## film of Bi4Se3(0001) on Bi2Se3(0001)
ML-r2SCAN+rVV10 results
remark: this method failed a lab check
interface separation energy: 0.32 J/m^2

## Fd-3m YPt2(110) on Fm-3m ThO2(111)
ML-r2SCAN+rVV10 results
remark: this method failed a lab check
interface separation energy: 1.40 J/m^2

## film of Zr3Te(100) on Y2C3(110)
ML-r2SCAN+rVV10 results
remark: this method failed a lab check
interface separation energy: 2.63 J/m^2

## film of RbCl(110) on cubic TaN(100), fit 2
ML-r2SCAN+rVV10 results
remark: this method failed a lab check
interface separation energy: 0.45 J/m^2